# Approximate values from a learned model for possibly hypothetical materials (not calculations)

Formula; Space group; Case; Theory; Remark; Result
(103)-oriented GaInBa2O5 surface; Imma, orthorhombic; -; ML-r2SCAN+rVV10; -; γ_surf 1.33 J m⁻²
glassy Ta–Bi–O (26.5 at.% Ta, 2.9 at.% Bi and 70.6 at.% O); -; -; ML-r2SCAN; a learned potential made the glass; zero-frequency dielectric constant 20.4
BeFrF3; Pnma, orthorhombic; -; ML-r2SCAN; -; static dielectric constant ε0 5.77
BaAs2; C2/m, monoclinic; -; ML-r2SCAN+D4; -; modulus of elasticity in shear 20.4 GPa
C15 Laves phase Ir2Ce; -; Ce–Ir antisite pair, charge: 0; ML-r2SCAN; -; formation energy of a close antisite pair 2.89 eV
K2LiSbF6; Fm-3m; -; ML-r2SCAN; -; hole effective mass mh* 2.88 m0
Zr2MgO4; I4_1/a, tetragonal; -; ML-r2SCAN+U; -; average linear thermal expansion coefficient at 300 K 5.6 10⁻⁶/K
GaAs0.5625Sb0.4375/Al0.25Ga0.75As0.3125P0.6875 on GaAs(110); -; -; ML-HSE06+SOC; this method failed a lab check; conduction band lineup (Al0.25Ga0.75As0.3125P0.6875 measured from GaAs0.5625Sb0.4375) 0.18 eV
Ta3B4/GaN (000-1) contact; -; -; ML-r2SCAN with HSE06 band edges; this method failed a lab check; Schottky barrier to the conduction band 0.55 eV
SnBeN2; Pna2_1, orthorhombic; -; ML-r2SCAN; without LO-TO splitting; ω_max(Γ) 796 1/cm
BiGd3O6; R-3, rhombohedral; V(Gd) defect; ML-r2SCAN with HSE06 band edges; further charges may be stable; ε(+/0) − Ev 0.41 eV
(310)-oriented Co6Ta10Zr4Hf15 surface; C2/c, monoclinic; -; ML-r2SCAN+rVV10; -; work function 3.86 eV
SrZr0.75Sn0.25O3/Ba0.5Ca0.5Zr0.25Hf0.75O3, strained to PrScO3 (001); -; -; an ML model of a dielectric-dependent hybrid+SOC; this method failed a lab check; valence band lineup (SrZr0.75Sn0.25O3 measured from Ba0.5Ca0.5Zr0.25Hf0.75O3) -0.05 eV
PbSnO3/PbZrO3, strained to La0.5Y0.5Sc0.75Lu0.25O3 (001); -; -; an ML model of a dielectric-dependent hybrid+SOC; this method failed a lab check; valence band lineup (PbSnO3 measured from PbZrO3) -0.30 eV
MnHNO3; P2_1/c, monoclinic; -; ML-r2SCAN+U; -; hole effective mass mh* 8.2 m0
Ba2SiTe2S2; P-1; K on Ba's site, in the growth that favours it most; ML-r2SCAN+rVV10 with HSE06 band edges; further charges may be stable; midgap formation energy -0.23 eV
(110)-oriented Rh3FeTi4 surface; P4/mmm, tetragonal; -; ML-r2SCAN+rVV10; -; work function 4.36 eV
P6/mmm YSi2 (10-11)/Fm-3m Li2Te (111) contact; -; -; ML-r2SCAN+rVV10 with HSE06 band edges; this method failed a lab check; Schottky barrier to the conduction band 1.60 eV
ScCu3; P4/nmm, tetragonal; -; ML-r2SCAN, quasi-harmonic to first order; -; mean linear thermal expansion coefficient at 300 K from r2SCAN 15.4 10⁻⁶/K
HgGeON; Pmc2_1, orthorhombic; -; ML-r2SCAN; -; average electron effective mass 0.45 m0
glassy Al–Si–La–O–N (24.7 at.% Al, 13.3 at.% Si, 1.2 at.% La, 51.7 at.% O and 9.1 at.% N); -; -; ML-r2SCAN; a learned potential made the glass; energy of formation per atom -2.75 eV/atom
glassy Ti–Ge–Y–Mg–O (15.4 at.% Ti, 15.1 at.% Ge, 2.1 at.% Y, 1.7 at.% Mg and 65.8 at.% O); -; -; ML-r2SCAN; a learned potential made the glass; zero-frequency dielectric constant 14.4
film of Ru (0001) on CuAl2-type Ni2B (112); -; -; ML-r2SCAN+rVV10; this method failed a lab check; ideal work of separation 4.71 J m⁻²
SnHf2Ga2GeSiO13; P3, trigonal; -; ML-r2SCAN; -; high-frequency dielectric constant ε∞ (r2SCAN) 3.88